These calculated values have been blurred a little, so none is exact

approximate HSE06 run on gallium nitride (GaN), Fe(Ga)–v(Ga) pair finished: donor level (1+/0) above E_v = 0.4 eV
approximate HSE06 run on alpha-quartz SiO2 (P3221), N on O's site next to N on O's site (remark: the host may rearrange around N_O–N_O(0); N_O–N_O(0) may not be converged) finished: acceptor level (0/1-) above E_v = 4.85 eV
approximate HSE06 run on 4H-SiC, Cl(C)–P(Si) pair finished: triple donor level (3+/2+) above E_v = 0.99 eV
approximate HSE06 run on monoclinic indium gallium zinc oxide (InGaZnO₄) (P2/m), Si(Ga)–v(In) pair, an ordered alloy (remark: Si_Ga–v_In can rearrange into a lower defect) finished: E_bind for Si(Ga)¹⁺ + v(In)³⁻ ⇌ (Si(Ga)-v(In))²⁻ (positive = bound) = 1.47 eV
approximate HSE06 run on Si, Liᵢ–Oᵢ pair finished: E_bind for Fermi level in the middle of the gap (positive = bound) = 0.44 eV
approximate HSE06 run on beta-Ga₂O₃, Hf(Ga)–Li(Ga) pair finished: E_bind for Hf(Ga)¹⁺ + Li(Ga)²⁻ ⇌ (Hf(Ga)-Li(Ga))¹⁻ (positive = bound) = 0.64 eV
approximate HSE06 run on hafnon (HfSiO₄), B(Si)–v(O) pair finished: donor level (1+/0) above E_v = 4.65 eV
approximate HSE06 run on corundum (Al₂O₃), Ca(Al)–Hᵢ pair finished: double donor level (2+/1+) above E_v = -0.18 eV
approximate HSE06 run on cubic diamond (C), Be(C)–Be(C) pair finished: donor level (1+/0) above E_v = -0.04 eV
approximate HSE06 run on C-type Y₂O₃, v(O) finished: acceptor level (0/1-) above E_v = 5.05 eV
approximate HSE06 run on anatase (TiO₂), Mg(Ti)–v(O) pair finished: E_bind for Fermi level in the middle of the gap (positive = bound) = 0.29 eV
approximate HSE06 run on gallium arsenide (GaAs), B(Ga)–O(As) pair (remark: B_Ga–O_As(-3) has rearranged away from the named sites; the host may rearrange around O_As(-1)) finished: E_bind for B(Ga)⁰ + O(As)¹⁻ + 2 e⁻ ⇌ (B(Ga)-O(As))³⁻ (positive = bound) = 1.06 eV